Estimated by a model fitted to DFT

{"formula": "C-type Y2O3", "case": "Ga_Y-Ti_Y pair", "xc": "estimated HSE06", "remark": "shallow levels aren't counted", "CBM-referenced depth of ε(+1/0) [eV]": 1.79}
{"formula": "ceria (CeO2)", "case": "complex of Ti substituting for Ce and a Co atom at an interstitial site", "xc": "ML-HSE06", "remark": "shallow levels aren't counted", "ε(+1/0) measured down from the conduction band edge [eV]": 0.56}